Calculated results with some random noise added

Within approximate HSE06, boron substituting for beryllium next to a vacancy on the beryllium site in alpha-BeO is found to have a -1/-3 thermodynamic level (from VBM) of 8.68 eV.

Within approximate HSE06, Sn on Hf's site next to interstitial H in monoclinic HfO2 is found to have a location of ε(-1/-3) above the valence band edge of 4.85 eV.

Within approximate HSE06, substitutional Sr on the Hf site as a nearest neighbour of the Ta-on-Hf substitution in HfZrO4 (Pc) (an ordered alloy) (remark: some electrons of Sr_Hf–Ta_Hf(-5) may be the host's own; Sr_Hf–Ta_Hf(-5) may not be converged) is found to have a thermodynamic charge transition level (-3/-5) from the valence band of 5.18 eV.

A S vacancy paired with an extra, interstitial H atom in zinc-blende ZnS was studied in approximate HSE06, where its transition level above valence band (+3/+1) equals 0.34 eV.

A complex of substitutional Hf on the In sublattice and an O interstitial in bixbyite In2O3 was studied in approximate HSE06, where its thermodynamic +1/-1 level above the valence band equals 1.83 eV.

A nearest-neighbor pair of a F atom at an interstitial site and substitutional O on the F sublattice in fluorite CaF2 was studied in approximate HSE06, where its transition level for 0/-1 relative to the VBM equals 3.84 eV.

Within approximate HSE06, the Mg_Al-Mg_Al complex in rhombohedral LaAlO3 (remark: the host may rearrange around Mg_Al–Mg_Al(0)) is found to have a 0/-2 thermodynamic level (from VBM) of 1.04 eV.

A missing Ga atom beside O replacing a P atom in zinc-blende GaP (F-43m) was studied in approximate HSE06, where its transition level above valence band (0/-1) equals -0.09 eV.

The Ga monovacancy and the O-on-N substitution on neighbouring sites in wurtzite GaN (P63mc) was studied in approximate HSE06, where its +1/0 thermodynamic level (from VBM) equals 0.57 eV.

Substitutional O on the N site paired with a single N atom replacing B at nearest-neighbour distance in bulk hexagonal BN was studied in approximate HSE06, where its transition level above valence band (+1/0) equals 2.39 eV.

A complex of Li replacing a Ga atom and S substituting for O in β-Ga2O3 was studied in approximate HSE06, where its energy of the +2/0 transition above the valence band top equals 2.73 eV.

A complex of a vacant O site and a vacancy on the O sublattice at nearest-neighbour separation in rock-salt MgO was studied in approximate HSE06, where its transition level for +4/+3 relative to the VBM equals 1.95 eV.